Values estimated by a neural network for known or invented materials

When the PbSnTl$_{2}$S$_{4}$(001) surface (I-42m, No. 121) is calculated with ML-r²SCAN, the ionization potential (IP) is 4.87 eV. We ran ML-r²SCAN on Mn$_{2}$LiKO$_{3}$ (P4$_{2}$/mnm, No. 136) and found that its estimated E$_{gap}$ is 1.46 eV. When Ibam Ba2ZnBi2(010) on P-421m BaS3(100), fit 2 is calculated with ML-r2SCAN+rVV10 (remark: this method failed a lab check), the work of separation (WoS) is 0.79 J m⁻². We ran ML-r2SCAN with HSE06 band edges on Zn on Sc's site in Sc2Se3 (Fddd) (in the growth that favours it most) (remark: further charges may be stable) and found that its midgap formation energy is 0.86 eV. When Rb$_{3}$GeS$_{3}$ (C2/m, No. 12) is calculated with ML-r2SCAN+rVV10, the m$_{e}$* is 0.74 m₀. We ran ML-r2SCAN and r2SCAN+rVV10 on Li$_{2}$Ra$_{9}$Se$_{3}$S$_{7}$ (P-1, No. 2) and found that its low-frequency dielectric constant is 12.5. We ran ML-r²SCAN on Tc$_{2}$NaKO$_{6}$ (Fm-3m, No. 225) and found that its ΔH$_{f}$ is -1.76 eV/atom. When an a-Be$_{2}$Y$_{2}$O$_{5}$ gate dielectric on InAs is calculated with ML-r2SCAN with hybrid band edges (remark: a learned potential made the glass; this method failed a lab check), the electron tunneling barrier is 3.71 eV. We ran ML-r²SCAN on Rb$_{2}$H$_{7}$As$_{3}$O$_{9}$ (P-1, No. 2) and found that its ΔH$_{f}$ is -1.26 eV/atom. When the CdS/Hg$_{0.5}$Cd$_{0.5}$S heterojunction (substrate: GaSb(110)) is calculated with ML-HSE06+SOC (remark: this method failed a lab check), the valence band offset (CdS relative to Hg$_{0.5}$Cd$_{0.5}$S) is -0.31 eV. We ran ML-r2SCAN with HSE06's shift on amorphous Ge$_{0.44}$B$_{0.42}$P$_{0.14}$O$_{1.86}$ (remark: a learned potential made the glass; this method failed a lab check) and found that its estimated Tauc band gap is 5.65 eV. We ran ML-r2SCAN, quasi-harmonic to first order on Be$_{2}$GeO$_{4}$ (I-4, No. 82) and found that its mean linear thermal expansion coefficient at 300 K from r2SCAN is 4.1 10⁻⁶/K. When Rh$_{6}$Ir$_{3}$VMn$_{2}$Ti$_{12}$ (P-3m1, No. 164) is calculated with ML-r²SCAN, the elastic shear modulus is 91 GPa. When Ag$_{2}$Ni(MoO$_{4}$)$_{2}$·6H$_{2}$O (P2$_{1}$/c, No. 14) is calculated with ML-r2SCAN+U, the ΔH$_{f}$ is -1.27 eV/atom. When the Ag2F (10-10)/LiCoO2 (0001) interface, fit 2 is calculated with ML-r2SCAN+rVV10 with HSE06 band edges (remark: this method failed a lab check), the Schottky barrier height for electrons is 2.48 eV. When Sr$_{3}$In$_{2}$H$_{24}$C$_{18}$N$_{22}$ (P2, No. 3) is calculated with ML-r²SCAN, the low-frequency dielectric constant is 5.42.